These calculated values have been blurred a little, so none is exact.

Approximate DFT (r2SCAN) puts the metastable charge-state transition level (+1/0) referenced to the VBM for a phosphorus-for-silicon substitution (P(Si)) in sinoite (disilicon dinitride oxide) at about 4.5 eV.
This section concerns germanium-vacancy-assisted migration of germanium-site tellurium in diamond-cubic germanium (q = -2), whose 3D migration barrier in approximate hybrid DFT (HSE06) is about 0.5 eV.
The charge-state transition level (+1/0) referenced to the VBM for a gallium-for-indium substitution neighboring an oxygen interstitial (Ga(In)–O(i)) in c-indium oxide, according to approximate hybrid DFT (HSE06), is about 1.66 eV.
The entry for a carbon-for-oxygen substitution neighboring a magnesium-for-gallium substitution (C(O)–Mg(Ga)) in monoclinic gallium oxide (remark: the host may rearrange around C_O–Mg_Ga(+1); the host may rearrange around C_O(+2)) records the approximate DFT (r2SCAN) binding energy Eb for C(O)•• + Mg(Ga)′ -> (C(O)-Mg(Ga))• (positive if bound) as 0.22 eV.
The entry for Pmn21 AgCu2PS4(010) on Pc Ag2ZnSiS4(010) records the approximate r²SCAN+rVV10 with HSE06 band edges hole barrier from AgCu2PS4 into Ag2ZnSiS4 as 0.9 eV.
Approximate r²SCAN+rVV10 with HSE06 band edges puts the electron barrier from Ga2O3 into GeO2 for rhombohedral Ga2O3(10-11) covered by tetragonal GeO2(101) at -0.4 eV.
Q: What is the approximate DFT (r2SCAN) segregation energy from bulk GaAs for Sc replacing Ga or In at the interface of In0.25Ga0.75As grown on GaAs(001) (incorporated dose: 1.56x10^14 at/cm2)? A: about -0.3 eV.
Going by approximate r²SCAN+rVV10 with HSE06 band edges, the electron barrier from CaMg2N2 into GeS for trigonal CaMg2N2(10-11) covered by orthorhombic GeS(100) should be about -1.9 eV.
When Be on Al's site next to Zn on Al's site in wurtzite AlN (P63mc) is treated with approximate PBE0, the charge-state transition level (0/−1) referenced to the VBM is about 1.40 eV.
